Estimated by a model fitted to DFT

Compound	Space group	System	Theory	Remark	Result
4H-silicon carbide	P6₃mc, no. 186	silicon-cobalt pair (Si_C–Coᵢ)	surrogate HSE06 hybrid DFT	-	pairing energy (positive means attraction) for Si_C⁰ + Coᵢ¹⁺ → (Si_C–Coᵢ)¹⁺ 0.5 eV
baddeleyite-type hafnium oxide	-	barium-iodine pair (Ba_Hf–I_O)	ML-HSE06 hybrid DFT	shallow levels aren't counted	transition level (5+/3+) above E_v 0.51 eV